{"formula": "Ti2BiPo", "sg": "#129", "xc": "ML-r2SCAN", "absorption of a small sphere in water (400 to 700 nm) [μm²/μm³]": 14}
{"formula": "Zr6MnS2", "sg": "P63/mmc", "xc": "ML-r2SCAN", "size of the spin polarisation at Fermi level [%]": 1}